Estimated by a model fitted to DFT

Task: estimate the ML-predicted HSE06 result for the Ba_Hf-Fe_i complex in monoclinic HfO2.
Answer: binding energy (positive if they attract) (Ba_Hf(-2) + Fe_i(0) → Ba_Hf–Fe_i(-2)) 0.39 eV